Compound & Method & Remark & ΔE$_f$ [eV atom⁻¹] \\
\hline
amorphous Ta62Si38 oxynitride with 11% N & ML-r2SCAN & a learned potential made the glass & -2.68 \\
a-As$_{29}$Ge$_{24}$S$_{47}$ & ML-r2SCAN+D3 & a learned potential made the glass & -0.12 \\
amorphous Ti52S42Al6 oxynitride with 32% N & ML-r2SCAN & a learned potential made the glass & -1.94 \\
amorphous B15Sb11S74 & ML-r2SCAN+D3 & a learned potential made the glass & -0.29 \\
amorphous Si17Ge14S69 & ML-r2SCAN+D3 & a learned potential made the glass & -0.43 \\
amorphous As48Al35Mg17 oxide & ML-r2SCAN & a learned potential made the glass & -2.51 \\
amorphous Se55Mg45 oxide & ML-r2SCAN & a learned potential made the glass & -2.07 \\
amorphous Sr44Ta39Si17 oxynitride with 29% N & ML-r2SCAN & a learned potential made the glass & -2.54 \\